A fitted model's guesses for known or invented materials (not simulated directly).

At the ML model of the study of a defect (r2SCAN, against HSE06's band edges) level, Al on the Si site (Al$_{\mathrm{Si}}$) in ZnCu$_{2}$SiTe$_{2}$Se$_{2}$ (C2) (remark: further charges may be stable) shows a defect formation energy at mid-gap under the most favorable growth conditions of 0.08 eV.

According to ML-r²SCAN, InZn$_{2}$Au (Pmmn) has a shear modulus G of 22.5 GPa.

According to an ML model of a dielectric-dependent hybrid+SOC, the β-(In$_{0.125}$Ga$_{0.875}$)$_{2}$O$_{3}$/β-(In$_{0.25}$Ga$_{0.75}$)$_{2}$O$_{3}$ interface grown on β-Ga$_{2}$O$_{3}$(010) (remark: this method failed a lab check) has a valence band offset of β-In$_{0.25}$Ga$_{1.75}$O$_{3}$ with respect to β-In$_{0.5}$Ga$_{1.5}$O$_{3}$ of -0.07 eV.

According to an ML model of a dielectric-dependent hybrid+SOC, the SrSnO$_{3}$/CaTiO$_{3}$ interface grown on PrScO$_{3}$(001) (remark: this method failed a lab check) has a conduction band offset of CaTiO$_{3}$ with respect to SrSnO$_{3}$ of 0.05 eV.

According to ML-r2SCAN+U, Mg2CrNb2O8 (C2/c) has a CBM effective mass of 6.4 m_0.

At the ML-r2SCAN with HSE06 band edges level, N on the O site (N$_{\mathrm{O}}$) in sodalite-type Al$_{6}$Ca$_{4}$O$_{13}$ (remark: further charges may be stable) shows a transition level ε(0/-1) measured from the VBM of 3.41 eV.

According to ML-r2SCAN with HSE06 band edges, interstitial O in Ca6Mg5Cu6O14 (P2/m) (remark: further charges may be stable) has a transition level ε(0/-1) measured from the VBM of 1.64 eV.

At the ML-r²SCAN level, BeYNi4Ge4 (P4/mmm) shows an estimated electronic band gap of 0.00 eV.

According to ML-r2SCAN+rVV10, a neutral vacant Se site (Va$_{\mathrm{Se}}$) in Mg$_{8}$Bi$_{2}$Se$_{5}$ (I$\bar{4}$m2) (Se-rich) has a defect formation enthalpy ΔH$_{f}$ of 4.39 eV.

According to ML-r²SCAN, an AuIrRuZr(001) slab (Pmmm) has an electron work function of 4.58 eV.

According to ML-r²SCAN, Pb$_{2}$Ga$_{2}$S$_{5}$ (Pna2$_{1}$) has an isotropic average of the lattice thermal conductivity tensor at 300 K without isotopic disorder (phonon Boltzmann equation, r2SCAN meta-GGA) of 0.67 W/m-K.

At the ML-r²SCAN level, a Ru$_{2}$CaB$_{2}$(11$\bar{1}$) slab (C2/c) shows a sulfur adsorption energy calculated with the r²SCAN functional of -2.76 eV.